## WN2 (space group R3m), interstitial W
ML-HSE06 results
remark: further charges may be stable
charge-state transition level (0/+1) referenced to the VBM: 1.52 eV

## V3Cr2AlO12 (space group C2/m)
ML-r2SCAN+rVV10 results
shear elastic modulus: 80 GPa

## Nb2Ta4YLaN12 (space group Pm)
ML-r2SCAN results
electronic part of the relative permittivity at the r²SCAN level: 11.6

## glassy Si25.4Zn8.7Zr2.2O63.8
ML-r2SCAN+rVV10 results
remark: a learned potential made the glass
energy of formation ΔE_f: -2.74 eV atom⁻¹

## amorphous Sb50Al27Sc23 oxide
ML-HSE06 results
remark: a learned potential made the glass
estimated bandgap energy with band tails included: 4.11 eV

## glassy La26.5Pb16.9O56.6
ML-r2SCAN+rVV10 results
remark: a learned potential made the glass
gravimetric density: 6.98 g/cc

## Cr2Sc2Ge3O15 (space group Pna2_1)
ML-r2SCAN and PBEsol+U results
ε_∞: 4.16

## film of CoSi on GaN(10-10)
ML-r2SCAN with HSE06 band edges results
remark: this method failed a lab check
Φ_Bn: 0.82 eV